Machine-learning estimates, not calculations

Compound & Space group & System & Functional & Remark & Result \\
\hline
β-Ga2O3 & C2/m & fluorine interstitial beside an oxygen vacancy & surrogate HSE06 & shallow levels aren't counted & thermodynamic +1/-1 level above the valence band 3.46 eV \\
monoclinic ZrO2 & P21/c & Cl_i interstitial beside Ca replacing a Zr atom & estimated HSE06 & shallow levels aren't counted & ε(+1/-1) above the valence band maximum 1.25 eV \\
α-quartz SiO2 & - & extra F atom between lattice sites adjacent to substitutional Lu on the Si site & ML-estimated HSE06 & shallow levels aren't counted & energy of the 0/-1 transition above the valence band top 2.26 eV \\
monoclinic HfO2 & P21/c & complex of substitutional Fe on the Hf sublattice and Si at a Hf site & ML-estimated HSE06 & shallow levels aren't counted & -2/-3 level relative to the VBM 5.15 eV \\
wurtzite GaN & P63mc & Y_Ga-V_N complex & surrogate HSE06 & shallow levels aren't counted & (0/-1) level measured from the valence band maximum 3.1 eV \\
w-AlN & - & Si on N's site next to Zr on Al's site & surrogate HSE06 & shallow levels aren't counted & -1/-2 level relative to the VBM 5.58 eV \\
alpha-Al2O3 & - & extra C atom between lattice sites as a nearest neighbour of the F_i defect & ML-HSE06 & shallow levels aren't counted & -1/-3 level relative to the VBM 5.83 eV \\
Si-I & - & nearest-neighbor pair of Pd replacing a Si atom and C replacing a Si atom & ML-predicted HSE06 & shallow levels aren't counted & location of ε(0/-1) above the valence band edge 0.95 eV \\
HfZrO4 & Pc & nearest-neighbor pair of a Mg atom occupying a Hf site and B in place of one Hf atom, an ordered alloy & ML-predicted HSE06 & shallow levels aren't counted & 0/-1 charge-state transition energy above the VBM 1.27 eV \\
sinoite (Si2N2O) & - & As on N's site next to Ga on N's site & ML-HSE06 & shallow levels aren't counted & -1/-2 level, VBM-referenced 5.16 eV \\
zinc-blende InP & - & Cu_In-V_In pair & ML-estimated HSE06 & shallow levels aren't counted & ε(+1/0) − E_V 0.18 eV \\
CaF2 & Fm-3m & first-neighbour pair formed by N on the F sublattice and a single Ca vacancy & ML-estimated HSE06 & shallow levels aren't counted & E(-3/-4) − E_VBM 5.99 eV \\